README: all listed values are machine-learned estimates of what the stated method would give and should not be cited as calculations or measurements. Some random noise has been added.

Q: What is the estimated HSE06 hybrid DFT pair binding energy (isolated defects minus complex) for neutral pair from neutral constituents for substitutional O on the N site neighboring the Mn interstitial (O_N–Mnᵢ) in alpha-GaN? A: 1.04 eV.
Q: What is the estimated r2SCAN meta-GGA bulk-to-interface segregation energy for VSi$_{2}$ (CrSi2 type) on Si (110) with tin on the Si sublattice at the interface (remark: an idealized interface)? A: about -0.01 eV.
In this work, the pairing energy (energy released on pairing) for neutral defects for the H_{i}–As_{N} center in BN (F-43m) at the estimated HSE06 hybrid DFT level is 0.6 eV.
Modelling Feᵢ–Na_Hf in hafnium oxide (No. 29) with estimated HSE06 hybrid DFT, one finds that the complex binding energy (energy cost of separating the pair) for neutral pair from neutral constituents is 6.6 eV.
The estimated HSE06 hybrid DFT number for the interstitial detachment energy (cost of moving the added interstitial far from the cluster, all species neutral) of a single sulfur interstitial trapped by a dopant-vacancy complex of composition In3V in diamond cubic Si (Fd-3m) is 4.62 eV.
With estimated r2SCAN meta-GGA, the segregation energy per atom (most stable interface position minus a position inside the semiconductor) for a single nickel interstitial placed at the Pt$_{3}$Sn-on-Si (100) interface (remark: an idealized interface) is -1.81 eV.
We report the estimated r2SCAN meta-GGA energy of segregation (dopant at the optimal interface site minus dopant in the semiconductor) for a single oxygen interstitial at the junction of Hf$_{2}$La$_{2}$O$_{7}$ and Si (100) (remark: an idealized interface; a learned potential made the glass) as -1.3 eV.
